# Predictions of a model fitted to DFT for known or invented materials (not calculations)

Q: What does ML-HSE06 + SOC give for Hg0.375Cd0.625Se0.75Te0.25/Hg0.125Mg0.875Se0.375Te0.625 on MgSe0.375S0.625(001) (remark: this method failed a lab check)?
A: The CBO (second layer − the first layer) is 1.23 eV.